Estimates, from a fitted model

For each compound: ML-estimated band gap energy [eV]; ML-estimated room-temperature thermal conductivity [W/(m K)]
Y3InS5.64O0.36 | 2.4 1.6
ordered GaSb0.125As0.875 [F-43m] | 1.1 12
Ge2As | 0.55 12
GdCd4In3O10 | 2.8 3.0
CaYCuSe3 | 2.0 1.4
LaRbGeS4 | 3.4 1.1
Si10H4N4Ag4 | 1.8 3.2
Sb2Se2.7Te0.3 | 0.8 0.71
Pb0.9Sr0.1S | 0.9 0.9
PdCuO3 | 1.1 8
Lu0.3Pr0.7VO4 | 3.4 5.4
KSb0.9Se0.1P2S6 | 2.7 1.0
N4Sr3 | 0.51 2.4
Ca2Pb0.7Bi0.3 [Pnma] | 0.34 1.0
Nd4FeSb2S10 | 0.9 0.9
Ba2ZnO2Cu2Se2 | 2.2 1.5
Na2Zn0.76Cd0.24SnTe4 [I-4] | 1.1 0.60
ZnCdS1.8O0.2 | 2.7 3.2
Bi1.7Sb0.3Te2S | 0.26 0.76
GaYSr2Se5 | 2.4 0.8
CoVTe2 | 0.06 2.6
InAs0.96N0.04 | 0.35 11
NaInCoP2HO9 | 3.1 2.3
Li2Pt0.98Ir0.02O3 | 1.8 5.5
Rb2Br1.3SnCl4.7 | 3.8 0.73
Sr0.25Ca0.75La2Ti3O10 | 3.4 1.5
BaPNO2 | 5.5 3.1
LaNaTe4O10 | 3.8 1.0
Sn2Nd2S2O5 | 2.7 3.5
TlAl0.5In0.5Te2 | 1.0 0.43
Al1.9Ga0.1O3 | 8.3 13
FePS2.1Se0.9 | 1.5 4.4